Calculated results with some random noise added

Within approximate HSE06 hybrid DFT, the complex formed by Si-site Ga and F in an interstitial position (Ga_Si–F_i) in 4H-silicon carbide is found to have an ε(2−/0) − E_v of 1.11 eV. The complex formed by Al-site Mg and Al-site Zn (Mg_Al–Zn_Al) in α-aluminum oxide [R-3c] was studied in approximate HSE06 hybrid DFT, where its binding energy of the complex for (Mg_Al–Zn_Al) (q = -2) from Mg_Al (q = -1) + Zn_Al (q = -1) (positive means attraction) equals -0.56 eV. Al on Hf's site next to a vacancy of O in monoclinic HfO2 [P21/c] was studied in approximate HSE06 hybrid DFT, where its ε(1+/2+) − E_v equals 0.21 eV. Within approximate HSE06 hybrid DFT, the complex formed by Ga-site Zr and Ga-site Zr (Zr_Ga–Zr_Ga) in β-gallium(III) oxide [C2/m] is found to have a binding energy of the complex for neutral defects (positive means attraction) of -0.76 eV.